According to ML-r2SCAN+rVV10 with HSE06 band edges, cubic Rb2PtCl6 (110) on zinc-blende ZnTe (110) has a valence band lineup (Rb2PtCl6 measured from ZnTe) of -2.4 eV.